Estimated by a model fitted to DFT

Formula  Method  Remark  Work of separation W_sep [J m-2]
Bi3Se4(0001)/YTaO4(010) stack  ML-predicted r²SCAN+rVV10  this method failed a lab check: work of separation  0.34
ScAl3(111)/hexagonal NbN(10-10) stack  ML-predicted r²SCAN+rVV10  -  2.36
LiPb(10-11)/RbBr(100) stack  ML-predicted r²SCAN+rVV10  this method failed a lab check: work of separation  0.3
FeNi(101)/NiSi(011) stack  ML-predicted r²SCAN+rVV10  -  3.51